Surrogate-model predictions for real and hypothetical materials (not first-principles results):

We ran ML-r²SCAN on Cd2(MoO4)(OH)2 [C2/c] and found that its predicted smallest direct gap is 3.46 eV.
We ran ML-HSE06 on monoclinic C2H8Li2N8Te8 [C2/c, No. 15] and found that its predicted smallest direct gap is 1.28 eV.
When LaBiO3 [R-3] is calculated with ML-r²SCAN+rVV10, the predicted smallest direct gap is 3.43 eV.
We ran ML-HSE06 on monoclinic Rb2BaCeGeS6 [Cm, No. 8] and found that its predicted smallest direct gap is 2.30 eV.